Approximate values from a learned model for real and hypothetical materials (not first-principles results)

Within ML-DFT (r2SCAN), a dilute Co solute in Pt (Fm-3m) is found to have a heat of solution from its element of -0.65 eV. InBIrO₆ (P-31c) (calculated at 300 K) was studied in ML-DFT (r2SCAN), where its isotopically pure lattice thermal conductivity equals 13.3 W/(m K). Within ML-r²SCAN+rVV10 with HSE06 band edges, antisite Se on the Cd sublattice (Se(Cd)) in HgCd₃Se₄ (P-43m) (remark: further charges may be stable) is found to have a transition level above valence band (+1/0) of 0.45 eV. Within ML-r²SCAN+rVV10, BaCdTe₂ (Pmn2₁) is found to have a mean lattice thermal conductivity with one isotope of each element at 300 K by the Boltzmann equation in r2SCAN of 0.77 W/(m K). TeO3 (P-1) was studied in ML-DFT (r2SCAN), where its static dielectric constant equals 9.8. Within ML-DFT (r2SCAN), a (11-20)-oriented surface of La₂Mg₁₂Pt₇ (P-6) is found to have a surface energy of 1.07 J/m2. Within ML-DFT (PBEsol), Cr₃GeC (Cmcm) is found to have a bulk modulus of 231 GPa. PtGeS3 (C2/m) was studied in ML-r²SCAN and r²SCAN+rVV10, where its static dielectric constant equals 8.4. Within ML-r²SCAN+rVV10, C₁₄H₁₈N₂O₄S (P-1) is found to have a mean lattice thermal conductivity with one isotope of each element at 300 K by the Boltzmann equation in r2SCAN of 1.49 W/(m K). the TaS₂/ML ZrNCl contact was studied in ML-r²SCAN+rVV10 with HSE06 band edges (remark: this method failed a lab check), where its electron barrier equals 1.51 eV. Mg2Pd5Si (Pbam) was studied in ML-DFT (r2SCAN), where its plasma frequency equals 3.22 eV. A (001)-oriented surface of RbSrRuO₃ (C2/m) was studied in ML-DFT (r2SCAN), where its adsorption energy of F by r2SCAN equals -1.10 eV. Within ML-DFT (r2SCAN), SrLaAu₂ (P4/mmm) is found to have a bulk modulus of 57 GPa. Within an ML model of the study of adsorption in HSE06 (starting from r²SCAN's structures), the (102) surface of H19C16N15O5 (P21/c) is found to have an adsorption energy of H by HSE06 of 0.06 eV. Within ML-r²SCAN with HSE06 band edges, WRh₃ on top of AlN (10-10) (remark: this method failed a lab check) is found to have an electron barrier of 3.04 eV. Ba₁₂Cr₈In₄Cu₂W (F-43m) was studied in ML-DFT (r2SCAN), where its bulk modulus equals 24.4 GPa. Cs₂ZnNiMo₃O₁₂ (P-1) was studied in ML-r²SCAN+U, where its electron effective mass equals 15.3 m_e. Tl₃Mn in contact with a-SiO₂ was studied in ML-DFT (r2SCAN) (remark: a learned potential made the glass; this method failed a lab check), where its effective work function equals 3.77 eV. Cs3AcUTiAs2S10 (Pmc21) was studied in ML-r²SCAN+rVV10, where its electron effective mass equals 9.2 m_e. Within ML-DFT (PBEsol), Y₅Co₂Ge₃B₅ (P-3m1) is found to have a shear modulus of 80 GPa. CaMg₆Si₂As₂ (Amm2) was studied in ML-DFT (r2SCAN), where its estimated band gap equals 0.61 eV. Within ML-r²SCAN+rVV10, a-Hf₀.₄₂Al₀.₂₉Si₀.₂₉O₁.₈₆ (remark: a learned potential made the glass) is found to have a density of 5.70 g/cm³. I4/mmm ZrAl3(001) on F-43m BP(110) was studied in ML-r²SCAN+rVV10 (remark: this method failed a lab check), where its work of separation equals 2.42 J/m². Sc₃Ga₉O₂₀ (Pbca) was studied in ML-hybrid DFT (HSE06), where its estimated band gap equals 4.58 eV. Within an ML model of a dielectric-dependent hybrid + spin-orbit coupling, SrZrO3/LaAl0.75Sc0.25O3 on PbSn0.5Ti0.5O3(001) (remark: this method failed a lab check) is found to have a hole barrier from the first layer into the second of -0.51 eV. Within ML-r²SCAN+rVV10, ThO₂ (110) covered by Be (0001) (remark: this method failed a lab check) is found to have a work of separation of 1.02 J/m². A (210)-oriented surface of Ti₃PdC (Pm-3m) was studied in an ML model of the study of adsorption in HSE06+D4 (starting from r²SCAN+rVV10's structures), where its adsorption energy of S by HSE06+D4 equals -3.74 eV. NaHSeO3 (P212121) was studied in ML-DFT (r2SCAN) (remark: without LO-TO splitting), where its highest zone-center phonon equals 3027 cm-1. Within ML-DFT (r2SCAN), V₄C₃O (R-3m) is found to have a bulk modulus of 273 GPa. SrSn₂As₂ (0001)/BaGeO₃ (001) was studied in ML-r²SCAN+rVV10 with HSE06 band edges (remark: this method failed a lab check), where its electron barrier equals 1.61 eV. The (01-12) surface of CaSn2TeSe2 (P-3m1) was studied in ML-r²SCAN+rVV10, where its ionization potential equals 4.11 eV. Within ML-hybrid DFT (HSE06), LiC₄O₃N₂H₄I (P-1) is found to have an electronic permittivity of 2.81.